Surrogate-model predictions

compound	space group	case	functional	remark	result
BN	F-43m	Cl_N substitutional defect as a nearest neighbour of the B vacancy	surrogate HSE06	shallow levels aren't counted	ε(0/-1) above the valence band maximum 3.36 eV
β-Ga2O3	-	Ge substituting for Ga next to a C_i interstitial	ML-predicted HSE06	shallow levels aren't counted	position of the +1/-1 level above the VBM 4.18 eV
HfZrO4	Pc	Si_Hf-Cu_i pair, an ordered alloy	estimated HSE06	shallow levels aren't counted	+1/-1 thermodynamic level (from VBM) 4.54 eV
hexagonal La2O3	-	C occupying one La site with Sr occupying one La site as its nearest neighbour	ML-HSE06	shallow levels aren't counted	ε(+2/+1) − E_V 0.71 eV
zinc-blende SiGe	F-43m	Sn on Ge's site next to vanadium (V, which isn't a vacancy) on Ge's site, an ordered alloy	ML-estimated HSE06 hybrid DFT	shallow levels aren't counted	(1-/1+) charge transition level above the VBM 0.53 eV
zinc-blende ZnS	F-43m	Sc-on-Zn substitution next to one Sc atom in place of a host Zn atom	surrogate HSE06	shallow levels aren't counted	position of the +1/0 level above the VBM 2.59 eV
HfSiO4	I41/amd	nearest-neighbour configuration of an empty Si lattice site and the O monovacancy	ML-HSE06	shallow levels aren't counted	energy of the +2/+1 transition above the valence band top 1.51 eV
2H-MoS2	P63/mmc	Cl on S's site next to S on Mo's site	estimated HSE06	shallow levels aren't counted	energy of the 0/-1 transition above the valence band top 0.79 eV